Estimates for ideal, clean interfaces

P-4m2 Si3Ge(110) [diamond structure (100)] on Fd-3m La2Sn2O7(100) by ML-estimated r²SCAN+rVV10 -> W_sep 4.27 J m-2
Fm-3m Co2FeAl(110) on Pmc21 InGaN2(100) [wurtzite (11-20)] by ML-estimated r²SCAN+rVV10 (remark: this method failed a lab check: work of separation) -> W_sep 2.11 J m-2
film of ScNi₂(111) on Co₂MnGa(100) by ML-estimated r²SCAN+rVV10 -> W_sep 4.44 J m-2
film of Mo₃Si(110) on Ti₃Se₄(101̄0) by ML-estimated r²SCAN+rVV10 -> W_sep 2.47 J m-2
Ir(001) deposited on Mo-terminated Mo₃Si(001) by ML-estimated r²SCAN+rVV10 (remark: this method has passed no lab check, and failed one on pairs that react) -> W_sep 5.46 J m-2
film of Be(0001) on Ti₅Te₄(110) by ML-estimated r²SCAN+rVV10 -> W_sep 1.04 J m-2
film of Co₂B(110) on Ti₂AlN(0001) by ML-estimated r²SCAN+rVV10 -> W_sep 5.57 J m-2
film of AuSn₄(110) on hexagonal C(0001) by ML-estimated r²SCAN+rVV10 -> W_sep 0.32 J m-2
C2/m NbSb2(10-1) on Pm-3m VRh3(100) by ML-estimated r²SCAN+rVV10 -> W_sep 2.98 J m-2
film of TaSb₂(201̄) on wurtzite CuI(112̄0) by ML-estimated r²SCAN+rVV10 (remark: this method failed a lab check: work of separation) -> W_sep 0.39 J m-2
film of Pt₂Si(100) on TiCoSb(110) by ML-estimated r²SCAN+rVV10 (remark: this method failed a lab check: work of separation) -> W_sep 3.23 J m-2
film of LaNi₂(111) on Li₃As(0001) by ML-estimated r²SCAN+rVV10 (remark: this method failed a lab check: work of separation) -> W_sep 1.41 J m-2
film of Rb₂O(111) on CaO(100) by ML-estimated r²SCAN+rVV10 -> W_sep 0.22 J m-2
film of TaSe₃(101̄) on PdTe(0001) by ML-estimated r²SCAN+rVV10 -> W_sep 0.44 J m-2
film of ThP(100) on PtSi(100) by ML-estimated r²SCAN+rVV10 -> W_sep 2.13 J m-2
film of Cd(0001) on Ti₆O(0001) by ML-estimated r²SCAN+rVV10 -> W_sep 2.79 J m-2
film of TaO₂(110) on NbSe₂(0001) by ML-estimated r²SCAN+rVV10 -> W_sep 0.45 J m-2
film of TaS₂(0001) on Ag₅SbS₄(110) by ML-estimated r²SCAN+rVV10 (remark: this method failed a lab check: work of separation) -> W_sep 0.29 J m-2
film of Pt₂Si(112) on PdCu₃(100) by ML-estimated r²SCAN+rVV10 -> W_sep 3.21 J m-2
film of BiFeO₃(112̄0) on PbTe(110) by ML-estimated r²SCAN+rVV10 -> W_sep 0.7 J m-2
Fm-3m Ag(100) on I4/mcm Co2B(110) by ML-estimated r²SCAN+rVV10 -> W_sep 2.86 J m-2
Fddd Sc2Se3(001) on P2/c Lu2WO6(001) by ML-estimated r²SCAN+rVV10 -> W_sep 1.48 J m-2
film of Ni₃Si(100) on Ba₂ZnBi₂(010) by ML-estimated r²SCAN+rVV10 (remark: this method failed a lab check: work of separation) -> W_sep 1.9 J m-2
Pm-3m VRh3(100) on Fm-3m GdSb(100) by ML-estimated r²SCAN+rVV10 -> W_sep 3.18 J m-2